Machine-learning estimates, not calculations

Calculations on cubic NbRuSb(110)/pyrochlore La₂Zr₂O₇(110) with estimated r2SCAN+rVV10 yield a work of separation of 1.26 J/m².